Approximate values: calculated results with some random noise added.

For a system consisting of Ca on Ga's site next to a vacancy of Ga in beta-Ga2O3 (C2/m) (remark: Ca_Ga–v_Ga(0) can rearrange into a lower defect; Ca_Ga–v_Ga can rearrange into a lower defect; v_Ga can rearrange into a lower defect), the approximate HSE06 Eb (positive if bound) for neutral defects is 2.06 eV.
For reference, the approximate HSE06 ΔE_seg (In0.5Al0.5As bulk → interface) for interfacial Si occupying Al or In lattice sites in the In0.5Al0.5As/InP(001) heterostructure (1.43·10¹⁴ at./cm²) is about -0.13 eV.
The approximate HSE06 + SOC VBO (In0.5Ga0.5Sb − AlSb) for In0.5Ga0.5Sb/AlSb on In0.5Ga0.5Sb(001) is 0.15 eV.
Estimated upper bound to the energy barrier for migration in three dimensions for migration of the zinc interstitial in trigonal silicon(IV) oxide (P3221, α-quartz, charge state 0) (approximate r2SCAN): 0.95 eV.
If approximate HSE06 is used for interfacial C occupying As or P lattice sites in the In0.5Ga0.5As/InP(001) heterostructure (1.43·10¹⁴ at./cm²), the resulting ΔE_seg (InP bulk → interface) is -0.19 eV.
In the case of the Fm-3m YN(100)/I4/mmm Ba2HfS4(001) heterojunction, the VBO (YN − Ba2HfS4) from approximate r2SCAN+rVV10 with HSE06 band edges is about 1.46 eV.
According to approximate HSE06, the Eb (positive if bound) for S_O^- + S_O^0 → (S_O-S_O)^- for S on O's site next to S on O's site in monoclinic HfO2 (P21/c) (remark: a level of S_O–S_O may be missing) equals 0.45 eV.
